These calculated values have been blurred a little, so none is exact

compound & symmetry & system & theory & remark & result \\
\hline
hafnon, HfSiO4 & - & nitrogen in place of one oxygen atom paired with a H_i interstitial & approximate HSE06 & N_O–H_i(-2) is lower with its parts further apart & ε(0/-2) referenced to the valence band edge 5.73 eV \\
HfZrO4 & Pc & substitutional Sc on the Hf sublattice next to Ta replacing a Hf atom, an ordered alloy & approximate HSE06 & - & +1/0 charge-state transition energy above the VBM 0.97 eV \\
zinc-blende GaAs & - & O on As's site next to Sn on Ga's site & approximate HSE06 & - & +2/0 level, VBM-referenced -0.15 eV \\
monoclinic HfO2 & - & In replacing a Hf atom next to an extra, interstitial Cu atom & approximate HSE06 & - & location of ε(+1/0) above the valence band edge 2.74 eV \\
sinoite (Si2N2O) & - & C_N substitution next to oxygen substituting for nitrogen & approximate HSE06 & C_N–O_N(0) has rearranged away from the named sites & transition level above valence band (0/-2) 5.31 eV \\
α-Al2O3 & R-3c & substitutional N on the O site and the O monovacancy side by side & approximate HSE06 & - & position of the +2/+1 level above the VBM 2.04 eV \\
monoclinic Ga2O3 & - & F_O-Si_Ga complex & approximate HSE06 & F_O–Si_Ga(0) has rearranged away from the named sites; at or just beyond a band edge in HSE06 & thermodynamic charge transition level (+2/0) from the valence band 4.48 eV \\
α-quartz SiO2 & - & B_Si-Zr_Si pair & approximate HSE06 & the host may rearrange around B_Si–Zr_Si(+1) & thermodynamic +1/0 level above the valence band 0.48 eV \\
diamond cubic Si & Fd-3m & interstitial Ni & approximate HSE06 & at or just beyond a band edge in HSE06 & +1/0 ionization level above the VBM -0.26 eV \\
wurtzite GaN & - & Mn_Ga substitutional defect adjacent to Ge occupying one Ga site & approximate HSE06 & - & transition level above valence band (+1/0) 1.48 eV \\
cubic Sc2O3 & Ia-3 & 1NN complex of one N atom in place of a host O atom with an interstitial H atom & approximate HSE06 & - & 0/-2 charge-state transition energy above the VBM 4.4 eV \\
cubic Y2O3 & - & Ca_Y-Ca_Y complex & approximate HSE06 & the host may rearrange around Ca_Y–Ca_Y(+1) & +1/0 level, VBM-referenced 0.06 eV \\
monoclinic ZrO2 & - & H atom at an interstitial site beside a missing Zr atom & approximate HSE06 & the host may rearrange around v_Zr–H_i(0) & transition level above valence band (0/-3) 1.89 eV \\
wurtzite AlN & P63mc & nearest-neighbor pair of zirconium replacing an aluminum atom and magnesium in place of one aluminum atom & approximate HSE06 & - & E(+1/0) − E_VBM 0.22 eV \\
germanium & - & N at a Ge site & approximate HSE06 & - & thermodynamic +1/0 level above the valence band 0.05 eV \\
wurtzite ZnO & - & Si on Zn's site next to a vacancy of Zn & approximate HSE06 & - & (+1/0) level measured from the valence band maximum 0.6 eV \\
fluorite CaF2 & - & nearest-neighbor pair of a missing calcium atom and the calcium vacancy & approximate HSE06 & the host may rearrange around v_Ca–v_Ca(-1); the host may rearrange around v_Ca–v_Ca(-2) & (-1/-2) level measured from the valence band maximum 1.55 eV \\
β-Si3N4 & - & carbon replacing a silicon atom paired with hafnium in place of one silicon atom & approximate HSE06 & - & ε(-1/-2) − E_V 4.2 eV \\
ZrSiO4 & I41/amd & P on Si's site & approximate HSE06 & some electrons of P_Si(-3) may be the host's own & transition level above valence band (-1/-3) 6.01 eV \\
2H-WS2 & P63/mmc & single N atom replacing S and Cl substituting for S side by side & approximate HSE06 & at or just beyond a band edge in HSE06 & E(0/-1) − E_VBM 1.59 eV \\
rutile SnO2 & - & N_O-Ta_Sn pair & approximate HSE06 & N_O–Ta_Sn(+6) may not be converged; the host may rearrange around N_O–Ta_Sn(+6) & transition level above valence band (+6/+1) 0.44 eV \\
3C-SiC & - & O_C-P_Si complex & approximate HSE06 & - & +3/+2 level relative to the VBM 0.29 eV \\
InGaZnO4 & P2/m & 1NN complex of the Zn-on-Ga substitution with W substituting for In, an ordered alloy & approximate HSE06 & - & ε(+1/0) − E_V 2.83 eV \\
rhombohedral LaAlO3 & - & substitutional N on the O sublattice next to a vacancy on the O site & approximate HSE06 & - & ε(+3/+2) above the valence band maximum 1.13 eV \\
rock-salt MgO & - & complex of nitrogen at an oxygen site and a magnesium vacancy & approximate HSE06 & N_O–v_Mg(+5) may not be converged; N_O–v_Mg(+3) can rearrange into a lower defect; N_O–v_Mg can rearrange into a lower defect & transition level for +5/+3 relative to the VBM 0.39 eV \\
hexagonal BN & - & C_B-N_B complex & approximate HSE06 & - & transition level above valence band (0/-1) 4.73 eV \\
zinc-blende InP & - & P at a site normally held by In immediately neighbouring a single Se atom replacing P & approximate HSE06 & - & transition level above valence band (+2/+1) 0.48 eV \\
wurtzite BeO & P63mc & H_i-H_i complex & approximate HSE06 & - & +2/0 ionization level above the VBM 3.69 eV \\
anatase TiO2 & - & Ti monovacancy and the O monovacancy side by side & approximate HSE06 & the host may rearrange around v_O–v_Ti(+1) & thermodynamic charge transition level (+1/-2) from the valence band 1.62 eV \\